1. MgPtAuIn (F-43m): ML-DFT-r2SCAN imaginary part of the interband dielectric function at 2 eV 15.7